Surrogate-model predictions

Q: What does ML-estimated HSE06 give for the Al_Hf-Co_i complex in monoclinic HfO2 (remark: shallow levels aren't counted)?
A: The energy of the +2/+1 transition above the valence band top is 1.77 eV.